Machine-learning estimates (not calculations):

* potassium cadmium fluoride (K₆CdF₈) (space group #225): ML-r2SCAN meta-GGA static dielectric constant 5.31
* strontium zinc copper oxide (SrZn₆Cu₆O₁₁) (space group #2): ML-r²SCAN+U and HSE06 static dielectric constant 9.6
* In₃PTe₄ (space group #31): ML-r2SCAN meta-GGA static dielectric constant 17.1
* K4La3InO8 (space group R-3m): ML-r2SCAN meta-GGA static dielectric constant 19.2
* sodium erbium tungsten oxide (NaErW₂O₈) (space group #143): ML-r²SCANh static dielectric constant 13.6
* bismuth zinc iodide (BiZnI₃) (space group #146): ML-r2SCAN meta-GGA static dielectric constant 14.6
* calcium tantalum nitride (Ca₂TaN₃) (space group #36): ML-r2SCAN meta-GGA static dielectric constant 10.6
* CaTeO₄ (space group #2): ML-r²SCAN and HSE06 static dielectric constant 9.9